Properties predicted by machine learning for real and hypothetical materials (not first-principles results)

Q: What does ML-r2SCAN+rVV10 with HSE06 band edges give for the yttrium (0001)/ML α-In2Se3 (octahedral indium down) junction (remark: this method failed a lab check)?
A: The Schottky barrier to the conduction band is 0.05 eV.

Q: What does ML-r2SCAN+rVV10 with HSE06 band edges give for the palladium (111)/ML molybdenum disulfide junction (remark: this method failed a lab check)?
A: The Schottky barrier to the conduction band is 0.93 eV.

Q: What does ML-r2SCAN+rVV10 with HSE06 band edges give for monolayer WSSe (S side down) on PdBi2 (remark: this method failed a lab check)?
A: The Schottky barrier to the conduction band is 0.26 eV.

Task: estimate the ML-r2SCAN+rVV10 with HSE06 band edges result for monolayer MoS2 on NiSi2(111) (remark: this method failed a lab check).
Answer: Schottky barrier to the conduction band 0.50 eV

Task: estimate the ML-r2SCAN+rVV10 with HSE06 band edges result for monolayer GeS on Zn(0001) (remark: this method failed a lab check).
Answer: Schottky barrier to the conduction band 0.91 eV

Q: What does ML-r2SCAN+rVV10 with HSE06 band edges give for the molybdenum (111)/ML MoSi2N4 junction (remark: this method failed a lab check)?
A: The Schottky barrier to the conduction band is -0.05 eV.

Task: estimate the ML-r2SCAN+rVV10 with HSE06 band edges result for monolayer GeSe on ZrTe2 (remark: this method failed a lab check).
Answer: Schottky barrier to the conduction band 1.64 eV

Q: What does ML-r2SCAN+rVV10 with HSE06 band edges give for the rhodium (111)/ML zirconium trisulfide junction (remark: this method failed a lab check)?
A: The Schottky barrier to the conduction band is 0.34 eV.

Task: estimate the ML-r2SCAN+rVV10 with HSE06 band edges result for the gold (111)/ML antimonene junction (remark: this method failed a lab check).
Answer: Schottky barrier to the conduction band 0.76 eV

Task: estimate the ML-r2SCAN+rVV10 with HSE06 band edges result for the hafnium (0001)/ML tin monoxide junction (remark: this method failed a lab check).
Answer: Schottky barrier to the conduction band 1.60 eV

Q: What does ML-r2SCAN+rVV10 with HSE06 band edges give for the rhodium (100)/ML hafnium disulfide junction (remark: this method failed a lab check)?
A: The Schottky barrier to the conduction band is 0.60 eV.

Q: What does ML-r2SCAN+rVV10 with HSE06 band edges give for the cadmium (0001)/ML bismuth selenide junction (remark: this method failed a lab check)?
A: The Schottky barrier to the conduction band is -0.87 eV.

Task: estimate the ML-r2SCAN+rVV10 with HSE06 band edges result for the ruthenium (10-10)/ML α-In2Se3 (octahedral indium down) junction (remark: this method failed a lab check).
Answer: Schottky barrier to the conduction band -0.04 eV

Q: What does ML-r2SCAN+rVV10 with HSE06 band edges give for monolayer MoTe2 on VS2 (remark: this method failed a lab check)?
A: The Schottky barrier to the conduction band is 1.30 eV.

Task: estimate the ML-r2SCAN+rVV10 with HSE06 band edges result for the arsenic (0001)/ML zirconium disulfide junction (remark: this method failed a lab check).
Answer: Schottky barrier to the conduction band 0.26 eV

Q: What does ML-r2SCAN+rVV10 with HSE06 band edges give for the lead (110)/ML zirconium trisulfide junction (remark: this method failed a lab check)?
A: The Schottky barrier to the conduction band is 0.06 eV.